Surrogate-model predictions

Q: What does ML-predicted hybrid DFT (HSE06) give for O on Ga's site next to P on Ga's site in beta-Ga2O3 (C2/m) (remark: shallow levels aren't counted)?
A: The transition level above valence band (0/-1) is 3.7 eV.

Task: estimate the ML-hybrid DFT (HSE06) result for the O_i–K_Hf complex in m-hafnium dioxide (remark: shallow levels aren't counted).
Answer: transition level above valence band (0/-1) 1.25 eV

Q: What does surrogate hybrid DFT (HSE06) give for the Be_C–Au_C complex in carbon (C) (#227) (remark: shallow levels aren't counted)?
A: The transition level above valence band (-1/-2) is 3.49 eV.

Q: What does surrogate hybrid DFT (HSE06) give for the Re_Zn–Li_Zn complex in wurtzite zinc(II) oxide (#186) (remark: shallow levels aren't counted)?
A: The transition level above valence band (+1/0) is 2.4 eV.

Q: What does estimated hybrid DFT (HSE06) give for the Zr_Ga–As_Ga complex in zinc-blende gallium(III) antimonide (remark: shallow levels aren't counted)?
A: The transition level above valence band (+3/+2) is 0.01 eV.

Task: estimate the estimated hybrid DFT (HSE06) result for the K_i–P_Si complex in α-quartz silicon dioxide (remark: shallow levels aren't counted).
Answer: transition level above valence band (+2/0) 4.36 eV

Task: estimate the ML-hybrid DFT (HSE06) result for the Ge_C–F_C complex in 4H-carborundum (remark: shallow levels aren't counted).
Answer: transition level above valence band (+1/0) 2.77 eV

Task: estimate the ML-hybrid DFT (HSE06) result for Li on Al's site next to Mg on Al's site in θ-Al2O3 (C2/m) (remark: shallow levels aren't counted).
Answer: transition level above valence band (-2/-3) 2.42 eV

Task: estimate the ML-estimated hybrid DFT (HSE06) result for the V_B–Ca_B complex in h-boron nitride (#194) (remark: shallow levels aren't counted).
Answer: transition level above valence band (-1/-2) 3.94 eV

Task: estimate the ML-hybrid DFT (HSE06) result for the N_i–N_i complex in monoclinic zirconium oxide (remark: shallow levels aren't counted).
Answer: transition level above valence band (-3/-4) 4.12 eV

Task: estimate the ML-estimated hybrid DFT (HSE06) result for the Y_Zn–Ba_Zn complex in zinc-blende ZnS (remark: shallow levels aren't counted).
Answer: transition level above valence band (+1/0) 3.26 eV

Q: What does ML-estimated hybrid DFT (HSE06) give for Ag on Al's site next to As on Al's site in wurtzite AlN (P63mc) (remark: shallow levels aren't counted)?
A: The transition level above valence band (0/-2) is 4.08 eV.